Estimated by a model fitted to DFT

crystal & symmetry & system & theory & result \\
\hline
monoclinic HfO2 & - & single Re atom replacing Hf immediately neighbouring a single Y atom replacing Hf & surrogate HSE06 & binding energy for E_F pinned at mid-gap 0.33 eV \\
bixbyite In2O3 & - & interstitial Fe atom directly beside the Mo-on-In substitution & ML-predicted HSE06 & complex binding energy, Mo_In(+2) + Fe_i(+1) → Mo_In–Fe_i(+3) -0.52 eV \\
alpha-Al2O3 & R-3c & F substituting for O paired with a Ni atom at an interstitial site & surrogate HSE06 & binding energy for all-neutral constituents 1.45 eV \\
4H-SiC & - & Cr occupying one Si site immediately neighbouring substitutional C on the Si site & surrogate HSE06 & reaction energy gain for C_Si(0) + Cr_Si(+1) → C_Si–Cr_Si(+1) 0.27 eV \\
β-Ga2O3 & C2/m & interstitial F and one C atom in an interstitial position on neighbouring sites & surrogate HSE06 & complex binding energy for total charge -1 0.61 eV \\
germanium & - & As_Ge-Co_i complex & estimated HSE06 & binding energy (positive if they attract) (Fermi level at mid-gap) -0.38 eV \\
hexagonal GaN & - & complex of an interstitial Co atom and F at a site normally held by N at nearest-neighbour separation & ML-HSE06 & fixed-charge binding energy (q = +1) 0.84 eV \\
HfZrO4 & Pc & nearest-neighbour pair of a vacancy left by a missing O atom and Cu substituting for Zr, an ordered alloy & ML-HSE06 & binding energy of the -1 complex 2.39 eV \\